In place of calculations or measurements, all entries below give a machine-learned model's estimate of what the named method would yield. Some random noise has been added.

Property: defect-pair binding energy (all species neutral, positive for attraction); system: substitutional Br on the Te site and the V_Te defect on neighbouring sites in ZnTe; ML-estimated HSE06 value: 0.7 eV.
The ML-estimated HSE06 prediction for the defect-pair binding energy of an interstitial Fe atom with interstitial Ni as its nearest neighbour in wurtzite GaN (remark: all defects neutral) is 2.6 eV.
With the ML-estimated HSE06 functional, the neutral-state binding energy for a complex of Bi occupying one O site and interstitial Ti at nearest-neighbour separation in Hf0.5Zr0.5O2 in hafnia's polar orthorhombic form, with Hf and Zr in alternate (001) planes works out to about 2.58 eV.
If ML-estimated r2SCAN is used for the B interstitial at the boundary between Si(001) and a film of GdSi2 (ThSi2 type) (remark: an idealized interface), the resulting interfacial segregation energy (energy at the preferred interface site, taking the semiconductor interior as zero) is -4.26 eV.
Applied to the 1NN complex of one Fe atom in place of a host Si atom with Fe at a site normally held by Si in silicon, ML-estimated HSE06 gives the pair binding energy (energy of the isolated neutral defects minus that of the neutral pair) as 1.2 eV.
Density functional theory with ML-estimated r2SCAN+rVV10 puts the interfacial work of separation for Pt(001) bonded to Li2O(110) (antifluorite structure) with 2.3e14 O atoms per square centimetre in between (remark: this method failed a lab check: a work of adhesion's change between two substrates) at about 1.6 J/m².
For an extra Nb atom between lattice sites at the plane of contact between VSi2 and Ge(001) (remark: an idealized interface), we find the ML-estimated r2SCAN dopant segregation energy to be -3.23 eV.
With ML-estimated HSE06, the pairwise binding energy for monolayer MoSe2 with La substituting for Mo sitting right next to Br substituting for Se (remark: all defects neutral) is about 2.0 eV.
Within ML-estimated r2SCAN, the interfacial work of separation for the Zn(0001)/B-ended W2B(001) (CuAl2 structure) interface with 10.8 atoms/nm² of F (remark: not checked against measurements) comes to about 0.54 J/m².
This section concerns a defect pair in monolayer WS2 with C on the S sublattice next to an extra Ru atom on the monolayer, whose pairing energy (isolated neutral defects minus neutral pair, positive if bound) in ML-estimated HSE06 is about 3.4 eV.
